# Approximate values from a learned model for real and hypothetical materials (not simulated directly)

ML-r²SCAN run on MgAu₅Zn₂ [Amm2] finished: highest plasma frequency = 7.7 eV
ML-r²SCAN run on Mo₂Hf₃Zn [P4mm] finished: highest plasma frequency = 5.2 eV
ML-r²SCAN run on Sr3IrHo3 [Cmcm] finished: highest plasma frequency = 2.2 eV
ML-r²SCAN+U run on TaTiCr₂SiO₇ [P4/mmm] finished: highest plasma frequency = 2.0 eV